Machine-learning estimates, not calculations

[ML-estimated HSE06] HfO2 in Pca21, complex of Fe replacing a Hf atom and Sc substituting for Hf (remark: shallow levels aren't counted): charge transition level (-1/-2) below the conduction band minimum = 4.53 eV